Estimated by a model fitted to DFT

formula; symmetry; system; functional; remark; result
diamond; -; 1NN complex of the O-on-C substitution with Nb on the C sublattice; ML-HSE06; shallow levels aren't counted; CBM-referenced depth of ε(0/-1) 2.05 eV
wurtzite GaN; P63mc; gallium vacancy beside sodium in place of one gallium atom; ML-HSE06; -; pair binding energy at total charge -1 1.72 eV